Estimates, from a fitted model

# ML-estimated elastic constant C13 [GPa]
Cu(TaO3)2 (P-31m, no. 162): 120
CaMgCdN2: 61
CdBrF: 26.7
Ni3Te2F18: 16.4
FeNO4: 38.2
Ce0.3Ti0.7O2: 117
Sr(HO)2: 10.4
Na2PdF6: 25.2
SmPSe4: 22.7
ZnGa2TeSe3: 30.5
Ti0.9Lu0.1B1.97 (P6/mmm, no. 191): 94
DyTl3: 47.9
Zr0.9Ce0.1O2: 79
Co0.99Mn0.01CO3: 79
K3P5S14: 9.0
Nb5O4: 138
CaZn3C2O8: 67
TiP1.8715B0.0985: 73
Lu2Rh5F21: 40.0
CoCl3: 13.5
SrMgGe2O6: 63
Zr0.1Ti0.9B1.97: 102
Sr5Si12Pd19: 94